# ML estimates for materials that may not exist (not calculations)

ML-r²SCAN+rVV10 with HSE06 band edges predicts that the TiO2(112) (I41/amd)/tetragonal Ag2ZnSnS4(001) interface, lattice match 2 has a VBO (film relative to the substrate) of -3.02 eV.
ML-r²SCAN+rVV10 with HSE06 band edges predicts that the cubic SnTe(110)/orthorhombic YF3(010) interface has a VBO (film relative to the substrate) of 6.38 eV.
ML-r²SCAN+rVV10 with HSE06 band edges gives R-3 ZnPdF6(01-12) on F-43m ZnS(110) a VBO (film relative to the substrate) of -2.84 eV.
ML-r²SCAN+rVV10 with HSE06 band edges predicts that the tetragonal SnO2(100)/cubic InAs(110) interface has a VBO (film relative to the substrate) of -2.82 eV.
ML-r²SCAN+rVV10 with HSE06 band edges gives the rhombohedral CuGaO2(01-12)/tetragonal CaHI(001) interface, lattice match 2 a VBO (film relative to the substrate) of 1.10 eV.
ML-r²SCAN+rVV10 with HSE06 band edges gives the orthorhombic OsAs2(010)/cubic Rb3AuO(110) interface a VBO (film relative to the substrate) of -0.49 eV.
ML-r²SCAN+rVV10 with HSE06 band edges predicts that Ima2 Ca2Ga2O5(010) on Fm-3m BaTe(100) has a VBO (film relative to the substrate) of -1.77 eV.
ML-r²SCAN+rVV10 with HSE06 band edges gives P63/mmc BN(0001) on I4/mmm SnF4(001) a VBO (film relative to the substrate) of 4.87 eV.
ML-r²SCAN+rVV10 with HSE06 band edges gives the tetragonal HfSiO4(101)/monoclinic Ca3V2O8(100) interface a VBO (film relative to the substrate) of -0.21 eV.
ML-r²SCAN+rVV10 with HSE06 band edges predicts that the trigonal ZrS2(0001)/cubic Bi4Si3O12(100) interface has a VBO (film relative to the substrate) of 1.50 eV.
ML-r²SCAN+rVV10 with HSE06 band edges predicts that the trigonal La2O2S(01-11)/cubic CsPbF3(100) interface has a VBO (film relative to the substrate) of -0.35 eV.
ML-r²SCAN+rVV10 with HSE06 band edges gives the orthorhombic BaAu2P4(001)/tetragonal TeO2(101) interface a VBO (film relative to the substrate) of 2.47 eV.
ML-r²SCAN+rVV10 with HSE06 band edges gives the cubic RbF(100)/4H SiC(10-10) interface a VBO (film relative to the substrate) of -4.07 eV.
ML-r²SCAN+rVV10 with HSE06 band edges gives the tetragonal PrSF(001)/cubic TlCl(110) interface (remark: 4f levels left out) a VBO (film relative to the substrate) of -0.16 eV.
ML-r²SCAN+rVV10 with HSE06 band edges gives the orthorhombic Ca2Si(100)/monoclinic ScAl3N4(010) [wurtzite (11-20)] interface a VBO (film relative to the substrate) of 2.91 eV.
ML-r²SCAN+rVV10 with HSE06 band edges predicts that F-43m ZnS(100) on F-43m CdTe(100) has a VBO (film relative to the substrate) of -0.86 eV.